Estimates, from a fitted model

It is known that Tb3Si4Fe29B10 [P4/nmm] has an ML-estimated lattice constant a of 0.94 nm. We study Ni0.6Cu0.4In2O4 (space group Fd-3m, No. 227), whose ML-estimated lattice constant is 9.3 Å.